{"compound": "ML HfSe2 on a ZrSiS electrode", "method": "ML-r²SCAN+rVV10 with HSE06 band edges", "remark": "this method failed a lab check", "n-type SBH [eV]": 0.3}
{"compound": "bilayer MoCdSO6", "method": "ML-r²SCAN+rVV10", "remark": "this method failed a lab check", "interlayer separation energy [J/m2]": 0.45}
{"compound": "TlSc7Te4S16", "space_group": "I-4, tetragonal", "method": "ML-HSE06 hybrid DFT", "predicted VBM–CBM gap [eV]": 1.6}
{"compound": "2L-NiS4Cl", "method": "ML-r²SCAN+rVV10", "remark": "this method failed a lab check", "interlayer separation energy [J/m2]": 0.28}